Estimates from a network trained on simulations (not first-principles results):

VNi3/InAlAs2(110) | ML-DFT-r2SCAN | interface energy 0.9 J/m²
Ag6AuF12 in P-1 | ML-G0W0 with spin-orbit coupling | predicted band gap 1.1 eV
SmHO in P4/nmm | ML-DFT-r2SCAN | static dielectric constant 14
PdSe2 monolayer/Y(10-10) | ML-r2SCAN+rVV10 with HSE06 band edges (remark: this method failed a lab check) | electron barrier 1.2 eV